Wherever a method is named below, the value is a machine-learned estimate of what it would give, not a calculation or measurement. Some random noise has been added.

Here the pair binding energy for neutral defects (positive if bound) for a bromine-for-oxygen substitution paired with a rhenium-for-zirconium substitution in zircon-type ZrSiO4 is given by surrogate HSE06 hybrid DFT as 4.48 eV.
The table lists the surrogate r2SCAN meta-GGA film-substrate work of separation (including relaxation, with the impurity remaining on the surface where it is more stable) for an overlayer of Pt(111) on SrF2(110) with S at 2/3 monolayer coverage at the buried interface (remark: not checked against measurements) as 0.08 J/m².
We consider a silicon–barium defect pair (Si_{Ge}–Ba_{Ge}) in diamond-cubic germanium (Fd3̄m), for which the surrogate HSE06 hybrid DFT complex binding energy (positive = bound) for neutral pair from neutral constituents is -0.09 eV.
In this work, the segregation energy (minimum dopant energy over interface sites minus its energy within the semiconductor) for one F atom in an interstitial position at the IrO2/Si(110) interface (remark: an idealized interface) at the surrogate r2SCAN meta-GGA level is about -1.9 eV.
Applied to Gd3Si5 on SiGe(001) with Al at an interstitial site at the interface (remark: an idealized interface), surrogate r2SCAN meta-GGA gives the bulk-to-interface transfer energy (dopant energy at the best interface site minus that in the semiconductor) as -3.48 eV.
Q: What is the surrogate HSE06 hybrid DFT overall binding energy for a vacancy with one N and one Si on neighbouring lattice sites in germanium (remark: all defects neutral)? A: 1.3 eV.
Surrogate r2SCAN meta-GGA | an extra Cu atom between lattice sites in the interfacial region of HfC/SiGe(001) (remark: an idealized interface) | interfacial segregation energy (energy at the preferred interface site, taking the semiconductor interior as zero) | -1.7 eV
